Surrogate-model predictions

With ML-predicted r2SCAN+rVV10, we obtain for I4/mcm TiSb2(110) on P4/mmm MnPd(001) a W_sep of 2.69 J/m^2.

Calculations on Pm-3n Nb3Te(110) on P-4m2 CdZnTe2(112) [zincblende (110)] with ML-predicted r2SCAN+rVV10 (remark: this method failed a lab check: work of separation) yield a W_sep of 2.09 J/m^2.